ML-r²SCAN+rVV10 predicts that Pd16S7(110) (I-43m) on a cadmium selenide (10-10) (P63mc) substrate has a shortest film–substrate distance of 2.48 angstrom.

ML-r²SCAN+rVV10 gives SrZn2As2(0001) (P-3m1) on a cesium lead chloride (110) (Pm-3m) substrate a shortest film–substrate distance of 2.38 angstrom.

ML-r²SCAN+rVV10 gives Cmcm ZrSi2(001) on Cmcm Ca3Sn2O7(100) a shortest film–substrate distance of 1.75 angstrom.

ML-r²SCAN+rVV10 predicts that Pmc21 ScAlN2(010) [wurtzite (10-10)] on P-4m2 AlGaAs2(100) [zincblende (110)] has a shortest film–substrate distance of 1.87 angstrom.

ML-r²SCAN+rVV10 predicts that tin(IV) fluoride (001) (I4/mmm) on a bismuth indate (100) (Pna21) substrate has a shortest film–substrate distance of 2.36 angstrom.

ML-r²SCAN+rVV10 gives calcium oxide (100) (Fm-3m) on a rubidium oxide (111) (Fm-3m) substrate a shortest film–substrate distance of 2.87 angstrom.

ML-r²SCAN+rVV10 predicts that cobalt disilicide (111) (Fm-3m) on a ScAl3N4(010) (Cm) [wurtzite (11-20)] substrate has a shortest film–substrate distance of 1.77 angstrom.

ML-r²SCAN+rVV10 gives AlInN2(100) (Pmc21) [wurtzite (11-20)] on a zinc sulfide (110) (F-43m) substrate a shortest film–substrate distance of 1.93 angstrom.

ML-r²SCAN+rVV10 predicts that bismuth ferrite (11-20) (R3c) on a strontium titanate (110) (Pm-3m) substrate has a shortest film–substrate distance of 1.92 angstrom.

ML-r²SCAN+rVV10 gives I-43m Pd16S7(110) on Amm2 BaTiO3(100) a shortest film–substrate distance of 2.11 angstrom.

ML-r²SCAN+rVV10 predicts that zirconium trisulfide (001) (P21/m) on a magnesium silicon arsenide (100) (I-42d) substrate, coincidence cell 4 has a shortest film–substrate distance of 2.30 angstrom.

ML-r²SCAN+rVV10 gives tin dioxide (110) (P42/mnm) on a Ni3Ge(110) (Pm-3m) substrate, coincidence cell 2 a shortest film–substrate distance of 1.89 angstrom.

ML-r²SCAN+rVV10 predicts that iron palladium (100) (P4/mmm) on a zirconium diboride (0001) (P6/mmm) substrate has a shortest film–substrate distance of 2.47 angstrom.

ML-r²SCAN+rVV10 gives R-3m KErS2(10-14) on Pmc21 AlInN2(100) [wurtzite (11-20)] a shortest film–substrate distance of 2.26 angstrom.

ML-r²SCAN+rVV10 gives F-43m TaRuSb(110) on R3c BiAlO3(11-20) a shortest film–substrate distance of 1.90 angstrom.

ML-r²SCAN+rVV10 gives SrGeTeO6(0001) (P312) on a titanium monosilicide (210) (Pnma) substrate a shortest film–substrate distance of 2.54 angstrom.

ML-r²SCAN+rVV10 predicts that P-3m1 MgCl2(0001) on I-42d CuBSe2(103) has a shortest film–substrate distance of 3.47 angstrom.

ML-r²SCAN+rVV10 predicts that Fd-3m Si(110) on I-42d CuInSe2(110) has a shortest film–substrate distance of 2.28 angstrom.

ML-r²SCAN+rVV10 predicts that P63/mmc Re(0001) on F-43m ZnS(111)A, fit 2 has a shortest film–substrate distance of 2.39 angstrom.

ML-r²SCAN+rVV10 predicts that Ti3AlN(100) (Pm-3m) on a tantalum nitride (100) (Fm-3m) substrate has a shortest film–substrate distance of 2.03 angstrom.

ML-r²SCAN+rVV10 gives V6Si5(011) (Ibam) on a bismuth metasilicate (110) (Cmc21) substrate a shortest film–substrate distance of 1.74 angstrom.

ML-r²SCAN+rVV10 predicts that gallium(100) (Cmce) on a PaAs2(001) (P4/nmm) substrate has a shortest film–substrate distance of 2.59 angstrom.

ML-r²SCAN+rVV10 predicts that barium hexafluorostannate (01-12) (R-3) on a strontium titanate (110) (Pm-3m) substrate has a shortest film–substrate distance of 2.16 angstrom.

ML-r²SCAN+rVV10 predicts that Fm-3m BaO(100) on Cm ScAl3N4(010) [wurtzite (11-20)] has a shortest film–substrate distance of 1.82 angstrom.

ML-r²SCAN+rVV10 gives ruthenium diphosphide (001) (Pnnm) on a lanthanum oxyorthosilicate (010) (P21/c) substrate a shortest film–substrate distance of 1.70 angstrom.

ML-r²SCAN+rVV10 gives Fd-3m PrMg2(111) on P21/c La2SiO5(010) a shortest film–substrate distance of 2.09 angstrom.

ML-r²SCAN+rVV10 gives niobium arsenide (001) (I41md) on a magnesium phosphide (110) (Ia-3) substrate a shortest film–substrate distance of 2.48 angstrom.

ML-r²SCAN+rVV10 predicts that hafnium diselenide (0001) (P-3m1) on a rubidium hexachloroplatinate (111) (Fm-3m) substrate, coincidence cell 3 has a shortest film–substrate distance of 3.57 angstrom.

ML-r²SCAN+rVV10 predicts that tin(110) (I41/amd) on an yttrium orthosilicate (20-1) (C2/c) substrate has a shortest film–substrate distance of 2.14 angstrom.

ML-r²SCAN+rVV10 predicts that scandium trialuminide (110) (Pm-3m) on a magnesium boron nitride (10-10) (P63/mmc) substrate has a shortest film–substrate distance of 1.94 angstrom.

ML-r²SCAN+rVV10 gives Fm-3m SrF2(110) on Fd-3m Si(111) a shortest film–substrate distance of 1.74 angstrom.

ML-r²SCAN+rVV10 predicts that Cu3Al(001) (Pmmn) on a lanthanum fluorosulfide (001) (P4/nmm) substrate has a shortest film–substrate distance of 2.28 angstrom.